Estimated by a model fitted to DFT

formula & symmetry & system & functional & remark & result \\
\hline
4H-SiC & - & titanium atom occupying a carbon site beside chlorine in place of one carbon atom & ML-estimated HSE06 & shallow levels aren't counted & +2/+1 thermodynamic level below the CBM 1 eV \\
cubic CaF2 & - & B_Ca-N_i complex & ML-predicted HSE06 & shallow levels aren't counted & transition level below conduction band (0/-2) 1.42 eV \\
m-ZrO2 & - & extra Be atom between lattice sites and a single C atom replacing O on neighbouring sites & ML-estimated HSE06 & shallow levels aren't counted & +6/0 thermodynamic level below the CBM 2.81 eV \\
2H-WSe2 & - & Al_W-Ca_W pair & ML-predicted HSE06 & shallow levels aren't counted & 0/-1 transition level relative to the CBM (downward) 1.04 eV \\
rhombohedral LaAlO3 & - & complex of Br substituting for O and Li at an Al site & surrogate HSE06 & shallow levels aren't counted & transition level below conduction band (+1/-1) 4.16 eV \\
rutile SnO2 & - & C on the O sublattice in the first coordination shell of Fe at an interstitial site & surrogate HSE06 & shallow levels aren't counted & ε(+4/+2) measured down from the conduction band edge 1.28 eV \\
2H-MoS2 & P63/mmc & vacancy on the S sublattice in the first coordination shell of interstitial Li & ML-HSE06 & shallow levels aren't counted & ε(0/-1) measured down from the conduction band edge 0.58 eV \\
InGaZnO4 & P2/m & vacant gallium site next to an O_i interstitial, an ordered alloy & ML-estimated HSE06 & shallow levels aren't counted & energy of the +2/+1 transition below the conduction band bottom 2.48 eV \\